These calculated values have been blurred a little, so none is exact.

If approximate DFT (r2SCAN) is used for Li in Ti at 550 K, the resulting strongest segregation energy is -0.65 eV.
Within approximate DFT (r2SCAN), the ΔE_seg (InP bulk → interface) for Zn_Ga or Zn_In at the In0.5Ga0.5As/InP(001) interface (0.72×10¹⁴ per cm²) comes to -0.17 eV.
Approximate DFT (r2SCAN) puts the ΔE_seg (In0.5Al0.5P bulk → interface) for In0.5Al0.5P on (001) In0.5Ga0.5P with S substitution for P at the interface (0.78×10¹⁴ per cm²) at 0.01 eV.
The short answer is that the approximate DFT (r2SCAN) ΔE_seg (In0.5Ga0.5As bulk → interface) for Si in place of Al, Ga or In at the interface of In0.5Al0.5As on In0.5Ga0.5As(001) (0.72×10¹⁴ per cm²) is 0.08 eV.
With approximate hybrid DFT (HSE06), the (0/-) charge transition level below the CBM for F on O's site next to a vacancy of O in alpha-quartz SiO2 (P3221) is 2.54 eV.
We report the approximate hybrid DFT (HSE06) (2-/3-) charge transition level above the VBM for a v_Ga center in GaSb (gallium(III) antimonide) as 0.4 eV.
Method: approximate r2SCAN+rVV10 with HSE06 band edges; property: valence band lineup (bottom layer measured from the top layer); structure: SnS/BiOBr bilayer (remark: this method failed a lab check: barrier for holes); value: -2.3 eV.
Density functional theory with approximate hybrid DFT (HSE06) puts the solute segregation energy ΔE_seg referenced to a bulk-like site in Si for Mg in place of Ge or Si at the interface of Ge on Si(111) (1.95×10¹⁴ per cm²) at about -0.9 eV.
The predicted solute segregation energy ΔE_seg referenced to a bulk-like site in Ge for boron replacing germanium or silicon at the interface of Si0.5Ge0.5 grown on (001)-oriented germanium (0.78×10¹⁴ per cm²) (remark: the alloy is an ordered stand-in), using approximate DFT (r2SCAN), is about 0.1 eV.
